Surrogate-model predictions for known or invented materials (not simulated directly)

BaAg2TiO4 in I222; ML-r²SCAN; hole mass 0.92 m₀